ML-r²SCAN gives Zn2W3O12 [Cmm2] a predicted band-gap energy of 1.57 eV.

ML-r2SCANh gives Zn16Hg7SnGe8S32 [Cm] a predicted band-gap energy of 1.65 eV.

ML-r²SCAN predicts that PuMg3Si6Ni5Ir6 [P1] has a predicted band-gap energy of 0.00 eV.

ML-r²SCAN predicts that HoScOs4 [P63mc] (remark: 4f levels left out) has a predicted band-gap energy of 0.00 eV.